Compound; Functional; Remark; n-SBH [eV]
vanadium ditelluride–single-layer tungsten diselenide interface; ML-r2SCAN+rVV10 with HSE06 band edges; this method failed a lab check; 1.30
zirconium nitride (100)–single-layer WSi2N4 interface; ML-r2SCAN+rVV10 with HSE06 band edges; this method failed a lab check; -0.05
PdBi2–single-layer platinum disulfide interface; ML-r2SCAN+rVV10 with HSE06 band edges; this method failed a lab check; 0.61
monolayer GeS on NiSi2(111); ML-r2SCAN+rVV10 with HSE06 band edges; this method failed a lab check; 1.12
bismuth (0001)–single-layer indium monoselenide interface; ML-r2SCAN+rVV10 with HSE06 band edges; this method failed a lab check; 0.26
tantalum diselenide–single-layer platinum ditelluride interface; ML-r2SCAN+rVV10 with HSE06 band edges; this method failed a lab check; 0.98
gold (100)–single-layer platinum diselenide interface; ML-r2SCAN+rVV10 with HSE06 band edges; this method failed a lab check; 0.86
zinc (0001)–single-layer zirconium triselenide interface; ML-r2SCAN+rVV10 with HSE06 band edges; this method failed a lab check; 0.40
monolayer WSe2 on Td-MoTe2; ML-r2SCAN+rVV10 with HSE06 band edges; this method failed a lab check; 1.21
cobalt disilicide (111)–single-layer WSSe (Se side down) interface; ML-r2SCAN+rVV10 with HSE06 band edges; this method failed a lab check; 1.68
monolayer ZrS2 on NiSi2(110); ML-r2SCAN+rVV10 with HSE06 band edges; this method failed a lab check; 0.35
iron (110)–single-layer tin monosulfide interface; ML-r2SCAN+rVV10 with HSE06 band edges; this method failed a lab check; 0.95
copper (110)–single-layer WSSe (S side down) interface; ML-r2SCAN+rVV10 with HSE06 band edges; this method failed a lab check; 0.42
titanium disulfide–single-layer tin selenide interface; ML-r2SCAN+rVV10 with HSE06 band edges; this method failed a lab check; 1.56
vanadium nitride (100)–single-layer antimony telluride interface; ML-r2SCAN+rVV10 with HSE06 band edges; this method failed a lab check; -0.31
nickel disilicide (110)–single-layer antimony telluride interface; ML-r2SCAN+rVV10 with HSE06 band edges; this method failed a lab check; -0.12